interface of GaAs with GaAs1−xPx (x = 0.1875) (substrate: InP(001)) / ML-HSE06 + spin-orbit coupling (remark: this method failed a lab check) / hole barrier from the first layer into the second 0.03 eV
interface of InxAl1−xAs (x = 0.625) with AlAs1−xPx (x = 0.4375) (substrate: MgS0.9375Se0.0625(110)) / ML-HSE06 + spin-orbit coupling (remark: this method failed a lab check) / hole barrier from the first layer into the second 0.77 eV
In0.5Al0.5As0.875Sb0.125/Al0.5Ga0.5As0.1875Sb0.8125 on GaSb(001) / ML-HSE06 + spin-orbit coupling (remark: this method failed a lab check) / hole barrier from the first layer into the second -0.34 eV
interface of InxAl1−xN (x = 0.25) with AlxGa1−xN (x = 0.5) (substrate: GaN(10−10)) / ML-HSE06 + spin-orbit coupling (remark: this method failed a lab check) / hole barrier from the first layer into the second 0.04 eV
AlAs0.125P0.875/Al0.0625Ga0.9375As on InP(001) / ML-HSE06 + spin-orbit coupling (remark: this method failed a lab check) / hole barrier from the first layer into the second -0.72 eV
Zn0.375Cd0.625Se/Al0.25Ga0.75As0.75Sb0.25 on GaAs(001) / ML-HSE06 + spin-orbit coupling (remark: this method failed a lab check) / hole barrier from the first layer into the second -1.00 eV
In0.5Al0.3125Ga0.1875As/In0.5625Al0.4375As on Hg0.375Mg0.625S(001) / ML-HSE06 + spin-orbit coupling (remark: this method failed a lab check) / hole barrier from the first layer into the second 0.05 eV
interface of Al0.0625Ga0.9375As0.9375Sb0.0625 with Si1−xGex (x = 0.90625) (substrate: InP(110)) / ML-HSE06 + spin-orbit coupling (remark: this method failed a lab check) / hole barrier from the first layer into the second -0.45 eV
interface of Si1−xGex (x = 0.5) with GaAs0.125P0.5Sb0.375 (substrate: Ge(110)) / ML-HSE06 + spin-orbit coupling (remark: this method failed a lab check) / hole barrier from the first layer into the second -0.04 eV
interface of In0.25Al0.25Ga0.5As with GaAs1−xSbx (x = 0.5625) (substrate: GaAs(001)) / ML-HSE06 + spin-orbit coupling (remark: this method failed a lab check) / hole barrier from the first layer into the second -0.77 eV
interface of InxGa1−xSb (x = 0.625) with AlxGa1−xSb (x = 0.0625) (substrate: AlP0.3125Sb0.6875(110)) / ML-HSE06 + spin-orbit coupling (remark: this method failed a lab check) / hole barrier from the first layer into the second 0.28 eV
interface of InxGa1−xAs (x = 0.25) with Ge (substrate: GaAs(001)) / ML-HSE06 + spin-orbit coupling (remark: this method failed a lab check) / hole barrier from the first layer into the second -0.44 eV
interface of MgS1−xTex (x = 0.6875) with Zn0.3125Mg0.6875Se0.3125Te0.6875 (substrate: AlAs0.4375Sb0.5625(001)) / ML-HSE06 + spin-orbit coupling (remark: this method failed a lab check) / hole barrier from the first layer into the second -0.14 eV
interface of Si with Si1−xPdx (x = 0.0625) (substrate: Si0.25Ge0.75(110)) / ML-HSE06 + spin-orbit coupling (remark: this method failed a lab check) / hole barrier from the first layer into the second -0.04 eV
interface of AlAs1−xPx (x = 0.6875) with MgS (substrate: GaAs(001)) / ML-HSE06 + spin-orbit coupling (remark: this method failed a lab check) / hole barrier from the first layer into the second 2.03 eV
interface of InxGa1−xAs (x = 0.3125) with In0.4375Al0.1875Ga0.375As0.375P0.625 (substrate: AlAs0.375Sb0.625(001)) / ML-HSE06 + spin-orbit coupling (remark: this method failed a lab check) / hole barrier from the first layer into the second 0.27 eV
interface of GaAs1−xPx (x = 0.1875) with GaAs1−xPx (x = 0.6875) (substrate: GaAs(001)) / ML-HSE06 + spin-orbit coupling (remark: this method failed a lab check) / hole barrier from the first layer into the second 0.12 eV
interface of MgxZn1−xO (x = 0.125) with AlxGa1−xN (x = 0.75) (substrate: AlN(0001)) / ML-HSE06 + spin-orbit coupling (remark: this method failed a lab check) / hole barrier from the first layer into the second 0.67 eV
interface of InP with HgxMg1−xS (x = 0.0625) (substrate: Hg0.3125Mg0.6875S(001)) / ML-HSE06 + spin-orbit coupling (remark: this method failed a lab check) / hole barrier from the first layer into the second 1.79 eV
interface of InxGa1−xAs (x = 0.3125) with InxAl1−xP (x = 0.1875) (substrate: InP(001)) / ML-HSE06 + spin-orbit coupling (remark: this method failed a lab check) / hole barrier from the first layer into the second 0.63 eV
interface of AlxGa1−xN (x = 0.1875) with InxGa1−xN (x = 0.0625) (substrate: GaN(10−10)) / ML-HSE06 + spin-orbit coupling (remark: this method failed a lab check) / hole barrier from the first layer into the second -0.18 eV
interface of AlxGa1−xAs (x = 0.25) with Al0.3125Ga0.6875As0.5P0.5 (substrate: Al0.125Ga0.875P(110)) / ML-HSE06 + spin-orbit coupling (remark: this method failed a lab check) / hole barrier from the first layer into the second 0.41 eV
interface of AlxGa1−xSb (x = 0.1875) with AlAs1−xSbx (x = 0.375) (substrate: Al0.9375Ga0.0625Sb(001)) / ML-HSE06 + spin-orbit coupling (remark: this method failed a lab check) / hole barrier from the first layer into the second 0.47 eV
interface of Si0.09375Ge0.875Sn0.03125 with InAs1−xPx (x = 0.625) (substrate: GaAs(001)) / ML-HSE06 + spin-orbit coupling (remark: this method failed a lab check) / hole barrier from the first layer into the second 0.54 eV
In0.375Ga0.625As0.875Sb0.125/In0.5625Al0.4375As on In0.375Al0.625As(001) / ML-HSE06 + spin-orbit coupling (remark: this method failed a lab check) / hole barrier from the first layer into the second 0.39 eV
interface of Hg0.1875Cd0.0625Mg0.75S0.875Se0.125 with In0.5Al0.5As0.0625P0.9375 (substrate: GaAs(001)) / ML-HSE06 + spin-orbit coupling (remark: this method failed a lab check) / hole barrier from the first layer into the second -1.08 eV
interface of ZnxCd1−xSe (x = 0.625) with Cd0.25Mg0.75S0.4375Se0.5625 (substrate: AlAs0.8125P0.1875(110)) / ML-HSE06 + spin-orbit coupling (remark: this method failed a lab check) / hole barrier from the first layer into the second 0.82 eV
interface of In0.5625Al0.0625Ga0.375As with AlAs1−xSbx (x = 0.3125) (substrate: In0.75Al0.25As(001)) / ML-HSE06 + spin-orbit coupling (remark: this method failed a lab check) / hole barrier from the first layer into the second 0.08 eV
interface of InSb with In0.625Ga0.375As0.625Sb0.375 (substrate: InAs(001)) / ML-HSE06 + spin-orbit coupling (remark: this method failed a lab check) / hole barrier from the first layer into the second 0.60 eV
interface of In0.75Al0.125Ga0.125P with InxAl1−xAs (x = 0.125) (substrate: Ge(110)) / ML-HSE06 + spin-orbit coupling (remark: this method failed a lab check) / hole barrier from the first layer into the second -0.02 eV
interface of InxGa1−xAs (x = 0.625) with AlxGa1−xSb (x = 0.1875) (substrate: In0.625Al0.375As(001)) / ML-HSE06 + spin-orbit coupling (remark: this method failed a lab check) / hole barrier from the first layer into the second -0.69 eV
interface of InxGa1−xAs (x = 0.375) with In0.25Al0.125Ga0.625As (substrate: InP(001)) / ML-HSE06 + spin-orbit coupling (remark: this method failed a lab check) / hole barrier from the first layer into the second 0.03 eV